{"compound": "TiSe2O5", "space_group": "C2/c, monoclinic", "system": "oxygen vacancy (VO), at the defect's most favorable μ limit", "method": "ML-r2SCAN with HSE06 band edges", "remark": "further charges may be stable", "formation energy (EF = Eg/2) [eV]": 1.32}